crystal & symmetry & theory & result \\
\hline
Fe$_2$Cu$_6$Ge$_4$Au$_3$ & C222$_1$ & ML-DFT (r2SCAN) & interband ε2 (5 eV) 7.7 \\
PbMn$_2$SrS$_2$O$_{12}$ & Cm & ML-r2SCAN+U and HSE06 & largest longitudinal g 72 mV m/N \\
Fe2Cu2Si2Sn2O11 & C2 & ML-r2SCAN+U & distance to the next conduction band of its spin 0.2 eV \\
PuNiO$_3$ & Pnma & ML-DFT (r2SCAN) & distance to the next conduction band of its spin 0.0 eV \\